Estimated by a model fitted to DFT

At the ML-estimated r2SCAN+rVV10 level, Pm-3m SrTl(111) on Pm-3m ThRh3(111) shows a W_sep of 2.75 J m-2.
According to ML-estimated r2SCAN+rVV10, Bi(0001) grown on TiGe2(001) has a W_sep of 0.75 J m-2.
At the ML-estimated r2SCAN+rVV10 level, LaRh(010) grown on NaInS2(10-14) (remark: this method failed a lab check: work of separation) shows a W_sep of 1.34 J m-2.
At the ML-estimated r2SCAN+rVV10 level, CoAl2O4(100) grown on KTaO3(110) shows a W_sep of 2.42 J m-2.
According to ML-estimated r2SCAN+rVV10, CoAl(110) on top of B-type pentoxide-type Nb2O5(100) (remark: this method failed a lab check: a work of adhesion's change between two substrates) has a W_sep of 1.25 J m-2.
According to ML-estimated r2SCAN+rVV10, R-3m RbLaO2(0001) on Cmc21 Rb2S3(110) has a W_sep of 0.29 J m-2.
According to ML-estimated r2SCAN+rVV10, CoSi2(110) grown on Sc2S3(001) (remark: this method failed a lab check: work of separation) has a W_sep of 1.55 J m-2.
At the ML-estimated r2SCAN+rVV10 level, ZnSe2(100) grown on AuBr(001) shows a W_sep of 0.22 J m-2.
At the ML-estimated r2SCAN+rVV10 level, I4/mcm CuAl2(101) on C2/m AlNbO4(001) (remark: this method failed a lab check: work of separation) shows a W_sep of 0.83 J m-2.
At the ML-estimated r2SCAN+rVV10 level, V3Si(110) grown on Y2C(0001) shows a W_sep of 2.7 J m-2.
According to ML-estimated r2SCAN+rVV10, DyH2(111) grown on TbHg(100) has a W_sep of 1.63 J m-2.
According to ML-estimated r2SCAN+rVV10, P63/mcm Y5Si3(0001) on R-3m RbSmSe2(0001) (remark: this method failed a lab check: work of separation) has a W_sep of 0.9 J m-2.